Approximate values from a learned model for possibly hypothetical materials (not simulated directly).

When amorphous Al58Ni42 oxide is calculated with ML-r2SCAN+rVV10 (remark: a learned potential made the glass), the mass density ρ$_{m}$ is 3.9 g/cm3.
We ran ML-r2SCAN meta-GGA on a (0001) slab of hexagonal Nb$_{2}$AuC (P6$_{3}$/mmc) and found that its surface energy σ is 1.9 J/m^2.
When trigonal Cd$_{2}$LaTi$_{3}$H$_{3}$O$_{6}$ (P$\bar{3}$m1) is calculated with ML-r2SCAN meta-GGA, the predicted bandgap is 0.0 eV.
We ran ML-r2SCAN+rVV10 on P6/mmm NbAu2(10-10) on Fm-3m Rb2Te(111) (remark: this method failed a lab check) and found that its work of separation W$_{sep}$ is 0.9 J/m^2.
We ran ML-r2SCAN meta-GGA on monoclinic LiSbAs$_{2}$O$_{8}$ (Pc) and found that its electron band mass is 0.5 m_0.
When the PdGa$_{5}$/BeTe(001) interface is calculated with ML-r2SCAN with HSE06 band edges (remark: this method failed a lab check), the n-type Schottky barrier is 1.6 eV.
When monoclinic C$_{11}$H$_{7}$Cl$_{2}$NZr (P2$_{1}$) is calculated with ML-r2SCAN+rVV10, the predicted bandgap is 2.4 eV.
We ran ML-r2SCAN with HSE06 band edges on $\mathrm{La_{Ba}}$ in cubic BaO (Fm$\bar{3}$m) (remark: further charges may be stable) and found that its (0/+1) CTL above the VBM is 3.3 eV.